# Machine-learning estimates for materials that may not exist

ordered Ba<sub>0.5</sub>Sr<sub>0.5</sub>ZnOSe in P3m1, #156, substitutional F impurity at the O site (F<sub>O</sub>) | ML-r²SCAN with HSE06 band edges (remark: further charges may be stable) | donor level (+/0) above E<sub>v</sub>: 3.03 eV